Approximate values from a learned model for known or invented materials (not calculations)

ML-r2SCAN+rVV10 run on Ni2GaSn [Pmn2_1], neutral vacant Ga site (Va_Ga), Ga-rich finished: ΔE_f = 2.10 eV
ML-r²SCAN run on FeRh (iron rhodium) [P4/mmm], neutral vacant Fe site (Va_Fe), Fe-rich finished: ΔE_f = 1.68 eV
ML-r²SCAN run on Y3Au3Ga8 [Immm], neutral vacant Y site (Va_Y), Y-rich finished: ΔE_f = 2.58 eV
ML-r²SCAN run on Y3U2Ru4 [C2/m], neutral U vacancy, U-rich finished: ΔE_f = 2.73 eV
ML-r²SCAN run on CaSb4Te7 [P-3m1], neutral vacant Te site (Va_Te), Te-rich finished: ΔE_f = 1.61 eV
ML-r2SCAN+rVV10 run on AuGeSe3 [P2_1/c], neutral vacant Ge site (Va_Ge), Ge-rich finished: ΔE_f = 1.72 eV
ML-r²SCAN run on Hf5Li4N [Immm], neutral vacant N site (Va_N), N-rich finished: ΔE_f = 4.16 eV
ML-r2SCAN+rVV10 run on BiSn3Te2 [P-3m1], neutral vacant Bi site (Va_Bi), Bi-rich finished: ΔE_f = 0.73 eV
ML-r²SCAN run on Ca5Mg [Cmmm], neutral vacant Ca site (Va_Ca), Ca-rich finished: ΔE_f = 0.97 eV
ML-r²SCAN run on TaMoN [P4/nmm], neutral vacant N site (Va_N), N-rich finished: ΔE_f = 3.11 eV
ML-r2SCAN+rVV10 run on Ho2ZnS4 [Pnma], neutral vacant S site (Va_S), S-rich finished: ΔE_f = 4.31 eV
ML-r²SCAN run on RaSi4O9 [P1], neutral O vacancy, O-rich finished: ΔE_f = 5.54 eV